Predictions of a model fitted to DFT for real and hypothetical materials (not first-principles results).

With ML-r2SCAN, we obtain for Ir12Mg6NiV2W2 (space group P-6m2) a bulk modulus of 235 GPa.
Calculations on AuCa4Pt8UZn2 (space group Pbcm) with ML-r2SCAN yield a bulk modulus of 119 GPa.
With ML-r2SCAN, we obtain for AgOPSe (space group P21) a bulk modulus of 20.3 GPa.
With ML-r2SCAN, we obtain for InRu5Sc6 (space group Immm) a bulk modulus of 137 GPa.
With ML-r2SCAN, we obtain for Hf2TiAuC (space group P4/mmm) a bulk modulus of 176 GPa.
With ML-r2SCAN+rVV10, we obtain for Ba4Na3LiIn4S12 (space group P21) a bulk modulus of 35.0 GPa.
Calculations on CdCs2O6Zn2Zr (space group Pnma) with ML-r2SCAN+rVV10 yield a bulk modulus of 84 GPa.
With ML-r2SCAN, we obtain for Mn2Pd8Zn (space group C2/m) a bulk modulus of 160 GPa.
With ML-PBEsol, we obtain for Ag2SSe4TiTl2 (space group Cm) a bulk modulus of 26.7 GPa.
With ML-r2SCAN, we obtain for IrRhY2 (space group P4/mmm) a bulk modulus of 128 GPa.
Calculations on NiSbTe (space group P213) with ML-r2SCAN+D4 yield a bulk modulus of 90 GPa.
Calculations on GaInTe3 (space group Cc) with ML-r2SCAN+rVV10 yield a bulk modulus of 26.6 GPa.
With ML-PBEsol, we obtain for Nb5Sb3Sc (space group I-43m) a bulk modulus of 150 GPa.
With ML-r2SCAN, we obtain for As3IrSi3 (space group P21) a bulk modulus of 121 GPa.
With ML-r2SCAN, we obtain for Cu2GaS2SbSe2 (space group C2) a bulk modulus of 59 GPa.
With ML-r2SCAN, we obtain for CaTi(PO4)2 (space group P-3m1) a bulk modulus of 99 GPa.